# ML estimates for materials that may not exist

With ML-HSE06+SOC, we obtain for the In0.3125Ga0.6875As0.5P0.5/AlAsP (P content 56.25%) heterojunction, pseudomorphic on InP(110) (remark: this method failed a lab check) a conduction band offset (second layer relative to the first layer) of 0.33 eV.
Calculations on Cs6In5Li9O40P10(110) surface (C2/m) with ML-r2SCAN meta-GGA yield a valence band maximum below the vacuum level of 5.34 eV.
With ML-r2SCAN with hybrid band edges, we obtain for the interface between BeSiO3 and GaSb (remark: a learned potential made the glass; this method failed a lab check) a ΔEc (barrier for electrons) of 3.81 eV.
Calculations on Co3CuGa16Ir4Y8 (Pm) with ML-r2SCAN meta-GGA yield a plasma frequency of 2.55 eV.
Calculations on CeO12Rb2W3 (R-3m) with ML-r2SCAN meta-GGA yield a me* of 6.3 m_0.
With ML-r2SCAN meta-GGA, we obtain for Ca2CdNa2Pr2Te7 (Pbca) (remark: 4f levels left out) a predicted band-gap energy of 1.46 eV.
Calculations on BBiNi (P21/m) with ML-r2SCAN+rVV10 yield a plasma frequency of 4.90 eV.
Calculations on amorphous GaCaBiOx (Ga:Ca:Bi = 42:36:22) with ML-r2SCAN+rVV10 (remark: a learned potential made the glass) yield a ΔEf of -2.24 eV per atom.